Estimated by a model fitted to DFT

formula & theory & remark & result \\
\hline
Fm-3m Pd(110)/P21/c SrBiO3(010) interface & ML-estimated r2SCAN+rVV10 & this method failed a lab check: work of separation & separation work 1.8 J m⁻² \\
AgMg(110) coating on HfO2(−111) (baddeleyite structure) & ML-estimated r2SCAN+rVV10 & this method failed a lab check: a work of adhesion's change between two substrates & ideal work of separation (W_sep) 0.9 J m⁻² \\
Cmce CoGe2(111)/I4/mcm CuAl2(101) interface & ML-estimated r2SCAN+rVV10 & - & separation work 2.2 J m⁻² \\
Na(110) on TaN(110) (rock salt structure) & ML-estimated r2SCAN+rVV10 & this method has passed no lab check, and failed one on pairs that react & ideal work of separation (W_sep) 1.8 J m⁻² \\
Fm-3m TaC(100)/Pnma IrSi(011) interface & ML-estimated r2SCAN+rVV10 & - & separation work 2.1 J m⁻² \\
Fd-3m C(100) on P4/mmm K2PtCl4(001) & ML-estimated r2SCAN+rVV10 & - & separation work 0.3 J m⁻² \\
P63/mmc Dy(10-10)/Im-3m Nb(100) interface & ML-estimated r2SCAN+rVV10 & - & separation work 2.9 J m⁻² \\
C2/m NbAs2(20-1) on Cmcm SrSn(010) & ML-estimated r2SCAN+rVV10 & - & separation work 1.4 J m⁻² \\